W(110) on a Li2O(110) substrate was studied in ML-r²SCAN+rVV10 (remark: this method failed a lab check), where its work of separation equals 1.53 J/m².
Within ML-r²SCAN+rVV10 on a learned potential's paths, migration of the Li vacancy in Li2SnSe3 (Cc) (ion charge: 1, path: the easiest) is found to have a migration barrier of 0.45 eV.
K5InSe4 (Pmn2_1) was studied in ML-r²SCAN+rVV10, where its hole mass equals 4.2 m_e.
Within ML-HSE, the (10-11) surface of HoMgAgTe2Se (R-3m) (from the bulk band edges) (remark: 4f levels left out) is found to have an ionization energy of 5.61 eV.
LiSn4Hg3As4 (Pmmn) was studied in ML-r²SCAN+rVV10, where its formation energy equals -0.09 eV per atom.
PdIn2 (Imma) was studied in ML-GGA-PBEsol, where its phonon-limited resistivity at 300 K equals 9.9 μΩ cm.
Rb2PdFCl3 (Amm2) was studied in ML-r²SCAN+rVV10, where its hole mass equals 6.4 m_e.
Within ML-r²SCAN, ordered Ba0.5Ca1.5PbO4 (Pm) is found to have an electron effective mass of 0.47 electron masses.
the ordered AgGe0.5Sn0.5F4(100) surface (P-1) (from the bulk band edges) was studied in ML-r²SCAN, where its ionization energy equals 6.35 eV.
the Hf3Nb2MoP4(122) surface (Amm2) was studied in an ML model of the study of adsorption in HSE06 (starting from r²SCAN's structures), where its adsorption energy of CO by HSE06 equals -2.49 eV.
Within ML-r²SCAN+rVV10, ordered Cs2Rb0.5Na0.5As (P-6m2) is found to have an electron effective mass of 0.209 electron masses.
Within ML-r²SCAN, the Ti28Cu3Ni5Sn2Pd42(010) surface (Immm) is found to have a surface energy of 1.68 J/m².
Within ML-r²SCAN+rVV10, single-layer SnS supported on Nb(110) is found to have a unrelaxed work of separation of 4.46 J/m².
Within ML-r²SCAN, amorphous Sn49In36Ga15 oxide (remark: a learned potential made the glass) is found to have a static dielectric constant of 14.9.
Within ML-r²SCAN with HSE06's shift, silicon potassium oxynitride glass (Si0.91K0.09O1.114N0.501) (remark: a learned potential made the glass; this method failed a lab check) is found to have an estimated Tauc gap of 5.37 eV.
A dilute Mn solute in Te (R-3m) was studied in ML-r²SCAN+rVV10, where its heat of solution from its element equals -0.79 eV.
Within ML-HSE06 with spin–orbit coupling, Zn0.625Hg0.375S/Mg0.875Cd0.125Se on Zn0.25Cd0.75Se(001) (remark: this method failed a lab check) is found to have a hole barrier from the first layer into the second of 0.64 eV.
Within ML-r²SCAN, La8Fe4Ti4GeAsS2N12 (Pm) is found to have a formation energy of -1.48 eV per atom.
Within ML-r²SCAN+U, the Mn2Fe3O8(-111) surface (P-1) is found to have a surface energy of 1.02 J/m².
Within ML-r²SCAN+rVV10 with HSE06 band edges, RuAl(110) on a La2SiO5(−101) substrate is found to have an electron barrier of 2.70 eV.
Within an ML model of the study of adsorption in HSE06+D4 (starting from r²SCAN's structures), the Co4Ge3Te5(101) surface (Pca2_1) is found to have an adsorption energy of H by HSE06+D4 of -0.52 eV.
Si0.48Ta0.34Sr0.18Ox glass was studied in ML-r²SCAN (remark: a learned potential made the glass), where its estimated gap with tail states equals 3.97 eV.
Within ML-r²SCAN+rVV10, the (001) surface of NaTcO4 (I41/amd) is found to have an ionization energy of 8.18 eV.
the Y2GeP(131) surface (Cmcm) was studied in ML-r²SCAN, where its work function equals 3.44 eV.
One beryllium and one calcium atom with their lattice sites swapped in Ca2BeN2 (C2/m) (charge: 0) was studied in ML-r²SCAN, where its energy to exchange two nearby atoms equals 3.27 eV.
Within ML-r²SCAN, AuPdGe2 (Pmc2_1) is found to have a bulk modulus of 113 GPa.
Within ML-r²SCAN+rVV10 with HSE06 band edges, Pbcn FeAl3Si2(001) on R-3m RbTmS2(10-14) (remark: this method failed a lab check; 4f levels left out) is found to have an electron barrier of 0.58 eV.
Y4Sb2AsP (P1) was studied in ML-r²SCAN+rVV10, where its bulk modulus equals 73 GPa.
P63/mmc InGaO3(0001) on Cmc21 Ca3Ti2O7(100) was studied in ML-r²SCAN+rVV10 with HSE06 band edges, where its valence offset (film less substrate) equals -0.90 eV.
Within ML-r²SCAN, Ti6CoSn2 (P-62m) is found to have a plasma frequency of 2.38 eV.
Migration of the O vacancy in ScIn7O12 (Pbcn) (ion charge: -2, path: the easiest) was studied in ML-r²SCAN on a learned potential's paths, where its migration barrier equals 0.87 eV.
Within ML-r²SCAN+rVV10 with HSE06 band edges, the bcc Nb(111)/hexagonal MoS2(0001) interface (remark: this method failed a lab check) is found to have an electron barrier of 0.62 eV.